* TlF3 (space group R-3c, no. 167): ML-r²SCAN shifted to the HSE06 gap refractive index n in the crystallographic c direction at λ = 589 nm 1.7
* Po2ZnCoO6 (space group R3, no. 146): ML-r²SCAN+U shifted to the HSE06 gap refractive index n in the crystallographic c direction at λ = 589 nm 2.4
* BiTi2RuO8 (space group P-3m1): ML-r²SCAN shifted to the HSE06 gap refractive index n in the crystallographic c direction at λ = 589 nm 2.8
* B4H10ClN (space group Pnma, no. 62): ML-r²SCAN+rVV10 shifted to the HSE06 gap refractive index n in the crystallographic c direction at λ = 589 nm 1.6
* Hg3AsSe4Cl (space group P6_3mc, no. 186): ML-r²SCAN+rVV10 shifted to the HSE06 gap refractive index n in the crystallographic c direction at λ = 589 nm 2.9
* Na5TaS4Br2 (space group Amm2, no. 38): ML-r²SCAN+rVV10 shifted to the HSE06 gap refractive index n in the crystallographic c direction at λ = 589 nm 2.0
* Li2TiGeO5 (space group P4/nmm, no. 129): ML-r²SCAN shifted to the HSE06 gap refractive index n in the crystallographic c direction at λ = 589 nm 1.9
* Rb5Ga3O6 (space group I-42d, no. 122): ML-r²SCAN+U shifted to the HSE06 gap refractive index n in the crystallographic c direction at λ = 589 nm 1.8
* Cs8As2O (space group Immm): ML-r²SCAN+rVV10 shifted to the HSE06 gap refractive index n in the crystallographic c direction at λ = 589 nm 3.1
* tetragonal ErOCl: ML-r²SCAN+rVV10 shifted to the HSE06 gap refractive index n in the crystallographic c direction at λ = 589 nm 2.0
* Sn5Zr2Ti3O15 (space group Pmm2, no. 25): ML-r²SCAN shifted to the HSE06 gap refractive index n in the crystallographic c direction at λ = 589 nm 2.5
* C12H13FO4 (space group P2_1, no. 4): ML-r²SCAN+rVV10 shifted to the HSE06 gap refractive index n in the crystallographic c direction at λ = 589 nm 1.7
* SrLaCuTe2S (space group P-1, no. 2): ML-r²SCAN+rVV10 shifted to the HSE06 gap refractive index n in the crystallographic c direction at λ = 589 nm 3.2
* CsBi2US6 (space group C2/c, no. 15): ML-r²SCAN+rVV10 shifted to the HSE06 gap refractive index n in the crystallographic c direction at λ = 589 nm 2.9
* Mg2GeSe4 (space group P4/mmm): ML-r²SCAN+rVV10 shifted to the HSE06 gap refractive index n in the crystallographic c direction at λ = 589 nm 2.8
* LuZrO3F (space group P21): ML-r²SCAN+rVV10 shifted to the HSE06 gap refractive index n in the crystallographic c direction at λ = 589 nm 2.0